These calculated values have been blurred a little, so none is exact

With approximate HSE06, we obtain for Cl on O's site next to Mg on Al's site in α-Al2O3 in R-3c (remark: Cl_O–Mg_Al(-2) has rearranged away from the named sites; the host may rearrange around Cl_O–Mg_Al(-2); at or just beyond a band edge in HSE06) a (0/-2) level relative to the valence band maximum of 7.74 eV.